Estimates, from a fitted model

# ML-estimated specific electrical resistance [μΩ cm]; ML-estimated compression modulus [GPa]; ML-estimated formation enthalpy [eV/atom]; ML-estimated Debye characteristic temperature [kelvin]
PdMnEr, 65 93 -0.61 234
V2TbB2C, 51 181 -0.67 604
LiBa2B2, 160 23.5 -0.17 198
CaErAl3 (I4mm), 30 64 -0.44 354
CeB2Pd2Se, 100 119 -0.78 303
SnMnCe, 230 60 -0.56 231
EuFe2Sb0.24As1.76, 450 45.8 -0.65 241
Ta12Ba3S25, 350 70 -1.4 256